Values estimated by a neural network for materials that may not exist.

## Sr2AlSbO5 in P-1, (100) face
ML-r²SCAN results
E_surf: 0.66 J/m²

## K3GaSb2 in Ibam, (010) face
ML-r²SCAN+rVV10 results
E_surf: 0.23 J/m²

## PNiSb in F-43m, (110) surface
ML-r²SCAN results
E_surf: 0.47 J/m²

## RbSrTa2O6 in P4/mmm, (102) surface
ML-r²SCAN results
E_surf: 1.21 J/m²